Machine-learning estimates, not calculations

[ML-estimated r²SCAN+rVV10] ZnSb (100) [Pbca] grown on Sn2S3 (101) [Pnma]: W_sep = 0.2 J m-2
[ML-estimated r²SCAN+rVV10] Bi (01-12) [R-3m] grown on W (100) [Im-3m]: W_sep = 2.8 J m-2
[ML-estimated r²SCAN+rVV10] ErAs (100) [Fm-3m] grown on SrZnO2 (001) [Pnma] (remark: this method failed a lab check: work of separation): W_sep = 1.3 J m-2
[ML-estimated r²SCAN+rVV10] AgLaOS (102) [P4/nmm] grown on LiF (100) [Fm-3m]: W_sep = 0.5 J m-2
[ML-estimated r²SCAN+rVV10] Pd (100) [Fm-3m] grown on CdCl2 (0001) [R-3m] (remark: this method failed a lab check: work of separation): W_sep = 0.5 J m-2
[ML-estimated r²SCAN+rVV10] CdF2 (110) [Fm-3m] grown on CaCN2 (01-12) [R-3m]: W_sep = 1.4 J m-2
[ML-estimated r²SCAN+rVV10] TiGe2 (010) [Fddd] grown on Ta5N6 (0001) [P63/mcm]: W_sep = 2.6 J m-2
[ML-estimated r²SCAN+rVV10] Ti6O (10-10) [P-31c] grown on CuSe2 (010) [Pnnm]: W_sep = 5 J m-2
[ML-estimated r²SCAN+rVV10] Hf3Te2 (001) [I4/mmm] grown on Ir3Si4 (100) [Pnma]: W_sep = 0.9 J m-2
[ML-estimated r²SCAN+rVV10] Pnma K2SO4(001) on I41/amd ThCl4(100): W_sep = 0.2 J m-2
[ML-estimated r²SCAN+rVV10] Fm-3m YSb(100) on P6/mmm HfB2(10-11): W_sep = 2.2 J m-2
[ML-estimated r²SCAN+rVV10] Ni2B (101) (CuAl2 structure)–Ce (111) interface (remark: this method has passed no lab check, and failed one on pairs that react): W_sep = 3.8 J m-2
[ML-estimated r²SCAN+rVV10] P4/mmm MnPd(110) on R-3m Pt2Te3(0001): W_sep = 1.4 J m-2
[ML-estimated r²SCAN+rVV10] La2O2Se (0001) [P-3m1] grown on Mg3Sb2 (10-11) [P-3m1]: W_sep = 0.7 J m-2
[ML-estimated r²SCAN+rVV10] LaH2 (110) [Fm-3m] grown on LaFeO3 (100) [Pnma] (remark: this method failed a lab check: work of separation): W_sep = 1.5 J m-2
[ML-estimated r²SCAN+rVV10] I-43m Pd16S7(110) on Im-3m Ir3Ge7(110): W_sep = 2.9 J m-2
[ML-estimated r²SCAN+rVV10] PdCu3 (100) [Pm-3m] grown on K (100) [Im-3m]: W_sep = 1.3 J m-2
[ML-estimated r²SCAN+rVV10] NbC (100) [Fm-3m] grown on Cu3NbSe4 (110) [P-43m] (remark: this method failed a lab check: work of separation): W_sep = 1 J m-2
[ML-estimated r²SCAN+rVV10] Fm-3m TbTe(100) on R-3m RbSmO2(0001) (remark: this method failed a lab check: work of separation): W_sep = 0.2 J m-2
[ML-estimated r²SCAN+rVV10] P-3m1 Pr2O2S(01-11) on I-42m Zr3GeO8(101): W_sep = 1.6 J m-2
[ML-estimated r²SCAN+rVV10] TaGe2 (10-10) [P6222] grown on Cs2P3 (001) [Fmmm] (remark: this method failed a lab check: work of separation): W_sep = 0.5 J m-2
[ML-estimated r²SCAN+rVV10] Ti(0001) on ReB2(10−10) (rhenium diboride structure) (remark: this method has passed no lab check, and failed one on pairs that react): W_sep = 6 J m-2
[ML-estimated r²SCAN+rVV10] TaN-terminated TaN (10−11) (tungsten carbide structure)–La (001) interface (remark: this method has passed no lab check, and failed one on pairs that react): W_sep = 3 J m-2
[ML-estimated r²SCAN+rVV10] Ir(111) on Co-ended CoSi(111) (FeSi structure) (remark: this method has passed no lab check, and failed one on pairs that react): W_sep = 4 J m-2
[ML-estimated r²SCAN+rVV10] SmRh (110) [Pm-3m] grown on Cs2SnCl6 (100) [Fm-3m] (remark: this method failed a lab check: work of separation): W_sep = 0.5 J m-2
[ML-estimated r²SCAN+rVV10] AuSn4 (001) [Ccce] grown on Ta2Se (001) [P4/nmm]: W_sep = 0.5 J m-2
[ML-estimated r²SCAN+rVV10] P-3m1 Ta2C(0001) on F-43m BP(111)B (remark: this method failed a lab check: work of separation): W_sep = 3.9 J m-2
[ML-estimated r²SCAN+rVV10] HfGeO4 (112) (scheelite structure)–Ir (001) interface (remark: this method failed a lab check: a work of adhesion's change between two substrates): W_sep = 2.1 J m-2
[ML-estimated r²SCAN+rVV10] TiAlN2 (001) [P4/mmm] [rock salt (100)] grown on PtO2 (110) [Pnnm] (remark: this method failed a lab check: work of separation): W_sep = 4.5 J m-2
[ML-estimated r²SCAN+rVV10] Pt (110) [Fm-3m] grown on ScPt3 (111) [Pm-3m]: W_sep = 3.9 J m-2
[ML-estimated r²SCAN+rVV10] I4/mcm Zr2Si(211) on Cmcm ZrSi2(021): W_sep = 3.1 J m-2
[ML-estimated r²SCAN+rVV10] VP (10-10) [P63/mmc] grown on TaB (010) [Cmcm]: W_sep = 4.8 J m-2